{"compound": "Ba3Sr4Si4", "space_group": "Immm", "method": "ML-r2SCAN", "shear modulus G [GPa]": 19}
{"compound": "Y3IrAl3FeSi", "space_group": "P-6", "method": "ML-r2SCAN", "shear modulus G [GPa]": 56}
{"compound": "Ag₆CuGaZn₆V₂", "space_group": "Cm", "method": "ML-r2SCAN", "shear modulus G [GPa]": 34}
{"compound": "LaBiRu2O7", "space_group": "Pc", "method": "ML-r2SCAN+rVV10", "shear modulus G [GPa]": 69}
{"compound": "Mo₅Ti", "space_group": "Cmmm", "method": "ML-r2SCAN", "shear modulus G [GPa]": 104}
{"compound": "YPd4P2", "space_group": "Cmmm", "method": "ML-r2SCAN", "shear modulus G [GPa]": 49}
{"compound": "Zr₁₆Be₈Si₂₄Sn₃GeS₄", "space_group": "C2/m", "method": "ML-r2SCAN", "shear modulus G [GPa]": 93}
{"compound": "AlCu₄Ag", "space_group": "Pm", "method": "ML-r2SCAN", "shear modulus G [GPa]": 42}
{"compound": "MnCa₂₆F₅₄", "space_group": "Fm3̄m", "method": "ML-r2SCAN", "shear modulus G [GPa]": 39}
{"compound": "Pt₂MgSc₂", "space_group": "P4/mbm", "method": "ML-r2SCAN", "shear modulus G [GPa]": 32}
{"compound": "Pd₅NiIn₂Mg₅Y", "space_group": "P4mm", "method": "ML-r2SCAN", "shear modulus G [GPa]": 32}
{"compound": "Ni₈LaTeS₂", "space_group": "Ima2", "method": "ML-r2SCAN", "shear modulus G [GPa]": 49}